Compound & Functional & Electron barrier [eV] \\
\hline
PbWO$_{4}$ (101) (scheelite type)–Ru (0001) interface & ML-r2SCAN+rVV10 with HSE06 band edges & 1.79 \\
Ca-ended CaZrO$_{3}$ (010) (orthorhombic perovskite type)–TiN (001) interface & ML-r2SCAN+rVV10 with HSE06 band edges & 0.92 \\
CaZrO$_{3}$ (001) (orthorhombic perovskite type)–W (110) interface & ML-r2SCAN+rVV10 with HSE06 band edges & 1.39 \\
RuAl(110) on Si2N2O(010) (sinoite structure) & ML-r2SCAN+rVV10 with HSE06 band edges & 4.14 \\